ML-r²SCAN+rVV10 with HSE06 band edges gives 1L-MoSSe (S side down) in contact with Sb(011̄2) (remark: this method failed a lab check) an electron barrier height of 0.24 eV. ML-r²SCAN+rVV10 with HSE06 band edges predicts that monolayer MoSe2 on TiN(100) (remark: this method failed a lab check) has an electron barrier height of 0.21 eV. ML-r²SCAN+rVV10 with HSE06 band edges gives 1L-PtSe₂ in contact with ZrSiTe (remark: this method failed a lab check) an electron barrier height of 0.95 eV. ML-r²SCAN+rVV10 with HSE06 band edges predicts that 1L-SnSe in contact with ZrSiSe (remark: this method failed a lab check) has an electron barrier height of 1.40 eV. ML-r²SCAN+rVV10 with HSE06 band edges gives 1L-phosphorene in contact with CoSi₂(111) (remark: this method failed a lab check) an electron barrier height of 0.56 eV. ML-r²SCAN+rVV10 with HSE06 band edges predicts that 1L-MoS₂ in contact with PdTe₂ (remark: this method failed a lab check) has an electron barrier height of 0.65 eV. ML-r²SCAN+rVV10 with HSE06 band edges predicts that 1L-HfSe₂ in contact with VTe₂ (remark: this method failed a lab check) has an electron barrier height of 0.27 eV. ML-r²SCAN+rVV10 with HSE06 band edges predicts that 1L-PbI₂ in contact with Ni(100) (remark: this method failed a lab check) has an electron barrier height of 1.00 eV. ML-r²SCAN+rVV10 with HSE06 band edges predicts that 1L-GeSe in contact with Pt(111) (remark: this method failed a lab check) has an electron barrier height of 1.04 eV. ML-r²SCAN+rVV10 with HSE06 band edges gives 1L-MoSSe (Se side down) in contact with RhTe₂ (remark: this method failed a lab check) an electron barrier height of 1.19 eV. ML-r²SCAN+rVV10 with HSE06 band edges predicts that 1L-SnS in contact with Tl(101̄0) (remark: this method failed a lab check) has an electron barrier height of 0.66 eV. ML-r²SCAN+rVV10 with HSE06 band edges gives monolayer TiS3 on Bi(0001) (remark: this method failed a lab check) an electron barrier height of 0.24 eV. ML-r²SCAN+rVV10 with HSE06 band edges gives monolayer MoSe2 on Hf(0001) (remark: this method failed a lab check) an electron barrier height of 0.76 eV. ML-r²SCAN+rVV10 with HSE06 band edges predicts that monolayer BiOCl on Cr(110) (remark: this method failed a lab check) has an electron barrier height of -0.29 eV. ML-r²SCAN+rVV10 with HSE06 band edges gives 1L-ZrS₃ in contact with Ru(0001) (remark: this method failed a lab check) an electron barrier height of 0.19 eV. ML-r²SCAN+rVV10 with HSE06 band edges predicts that 1L-GaTe in contact with Cd(101̄0) (remark: this method failed a lab check) has an electron barrier height of 0.53 eV. ML-r²SCAN+rVV10 with HSE06 band edges gives 1L-SnO in contact with HfSiS (remark: this method failed a lab check) an electron barrier height of 2.50 eV. ML-r²SCAN+rVV10 with HSE06 band edges predicts that monolayer SnS on Ti(0001) (remark: this method failed a lab check) has an electron barrier height of 1.06 eV. ML-r²SCAN+rVV10 with HSE06 band edges predicts that 1L-arsenene in contact with Cu(110) (remark: this method failed a lab check) has an electron barrier height of 0.64 eV. ML-r²SCAN+rVV10 with HSE06 band edges predicts that 1L-WSe₂ in contact with Cr(100) (remark: this method failed a lab check) has an electron barrier height of 0.66 eV. ML-r²SCAN+rVV10 with HSE06 band edges predicts that 1L-PdS₂ in contact with Sb(011̄2) (remark: this method failed a lab check) has an electron barrier height of 0.48 eV. ML-r²SCAN+rVV10 with HSE06 band edges predicts that 1L-GaS in contact with Co(101̄0) (remark: this method failed a lab check) has an electron barrier height of 0.66 eV. ML-r²SCAN+rVV10 with HSE06 band edges gives 1L-SnO in contact with Pd(100) (remark: this method failed a lab check) an electron barrier height of 2.08 eV. ML-r²SCAN+rVV10 with HSE06 band edges predicts that 1L-phosphorene in contact with Mo(111) (remark: this method failed a lab check) has an electron barrier height of 0.85 eV.